Sn6Nb5Se16 (space group Cm) by ML-r2SCAN → estimated band gap 0.00 eV
Co(10-10)/single-layer MoS2 junction by ML-r²SCAN+rVV10 → unrelaxed work of separation 1.35 J/m²